Approximate values: calculated results with some random noise added.

With exchange and correlation described by approximate HSE, the partitioning energy (bulk AlN minus bulk GaN) for H as an interstitial at the interface of AlN on GaN(0001) (2.85×10¹⁴ per cm²) is -0.1 eV.
Approximate HSE | diffusion of the S_{Si}-V_{Si} complex in hexagonal carborundum (No. 186, 4H, +1 charge state, unpaired electrons: 1) | migration energy barrier E_m parallel to the (0 0 1) plane | 6.02 eV
For a system consisting of monolayer MoSTe stacked on monolayer WTeSe, the approximate r²SCAN+rVV10 with HSE06 band edges band offset CBM(MoSTe) − CBM(WTeSe) is about 0.88 eV.
For Sr on Hf's site next to Y on Hf's site in monoclinic HfO2 (P21/c) (remark: the host may rearrange around Sr_Hf–Y_Hf(0); the host may rearrange around Sr_Hf(0)), we find the approximate HSE association energy (> 0 is attractive) for neutral defects to be 0.69 eV.
Approximate r²SCAN predicts the interface segregation energy E_seg with respect to bulk Ge for GaAs on Ge(001) with Pb incorporated on Ge sites at the interface (incorporated dose: 1.55x10^14 at/cm2) to be about -0.3 eV.
The association energy (> 0 is attractive) for P_{Si} (q = +1) + Oᵢ (q = -2) → (P_{Si}-Oᵢ) (q = -1) obtained with approximate PBE0 for the phosphorus–oxygen complex (P_{Si}–Oᵢ) in β-trisilicon tetranitride (remark: the host may rearrange around O_i(-2)) is about 1.55 eV.
The approximate r²SCAN data give the association energy (> 0 is attractive) for Ge_{Al} (q = +1) + V_{O} (q = 0) → (Ge_{Al}-V_{O}) (q = +1) for the germanium–vacancy complex (Ge_{Al}–V_{O}) in corundum (aluminium oxide) (remark: Ge_Al–v_O can rearrange into a lower defect) as 1.78 eV.
Property: work of adhesion W_ad for rigid separation; system: a crystalline NbN electrode on Al₂O₃ (remark: a learned potential made the glass); approximate r²SCAN value: 1.5 J/m2.
We report the approximate r²SCAN work of adhesion W_ad for rigid separation for Ni3Ru on amorphous SiO2 (remark: a learned potential made the glass) as about 0.28 J/m2.
For a system consisting of the lutetium–nitrogen complex (Lu_{Hf}–N_{O}) in monoclinic hafnium dioxide (No. 14) (remark: the host may rearrange around Lu_Hf–N_O(+4); N_O(+5) may not be converged), the approximate HSE association energy (> 0 is attractive) for Lu_{Hf} (q = -1) + N_{O} (q = +5) → (Lu_{Hf}-N_{O}) (q = +4) is 1.25 eV.
The value we adopt for the approximate r²SCAN solute–vacancy pair binding energy (negative = repulsive) of Re migration by the vacancy mechanism in Ag (Fm-3m, fcc, on Ag's site, paired with a vacancy of Ag) (remark: The lowest form has the vacancy as far from the guest as the definition allows, so they may repel, and be kept together only by the definition) is about 0.01 eV.
